{"compound": "Sc6SnS3", "space_group": "P21/m", "method": "ML-r2SCAN+rVV10", "compression modulus [GPa]": 84}